Machine-learning estimates for real and hypothetical materials (not first-principles results):

With ML-DFT-r2SCAN, we obtain for the (001) surface of La2Ni2P3 [C2/m] an E_vac − EF of 2.81 eV. Calculations on F on O's site in La2Pd2O5 [P42/m] with ML-DFT-HSE06 (remark: further charges may be stable) yield a trap level Et − Ev (+/0) of 2.11 eV. With ML-r2SCAN+rVV10 with HSE06 band edges, we obtain for Pt3Sn(111) on Al2O3(11−20) (corundum structure) a Schottky barrier Φn of 3.69 eV. Calculations on substitutional Gd on the Ba site in triclinic Ba14Na6C2O21 [P-1] with ML-DFT-HSE06 (remark: further charges may be stable; 4f levels left out) yield a trap level Et − Ev (0/-) of 3.99 eV. With ML-DFT-r2SCAN, we obtain for orthorhombic Mg2NbIr3 [Cmmm] an estimated VBM–CBM gap of 0.00 eV. With ML-DFT-r2SCAN, we obtain for orthorhombic Ti5Nb2Rh [Fmm2] an intrinsic resistivity at 300 K of 71 μΩ cm. With ML-r2SCAN+rVV10 with HSE06 band edges, we obtain for fcc Pd(111) deposited on rhombohedral CaSnF6(01-12) (remark: this method failed a lab check) a Schottky barrier Φn of 1.66 eV. Calculations on a film of crystalline HfW on a-Al2O3, interfacial oxygen 4.5 nm⁻² with ML-DFT-r2SCAN (remark: a learned potential made the glass; this method failed a lab check) yield an effective work function (EWF) of 3.91 eV.